Estimates, from a fitted model

# ML-estimated energy gap [electronvolts]; ML-estimated highest phonon frequency [meV]; ML-estimated bulk modulus B [GPa]; ML-estimated thermal conductivity [W/m·K]
Tl2I6Se 1.2 22 16.9 0.433
K2V0.8Zr0.2CuS4 (Fddd) 1.8 60 25.5 1.22
potassium rubidium sulfide (KRbS) (Pnma) 3.1 23 20.2 1.37
Te2C6SO6 2.9 250 13.8 2.08
TlEr4NaCs8Br24 4.5 25 14.8 0.347
Ge0.9Si0.1Te 0.69 27 36.2 1.31
HgTeCl0.1Br0.9 2.0 30 21.2 0.367
K6SI4 3.5 24 13.8 0.87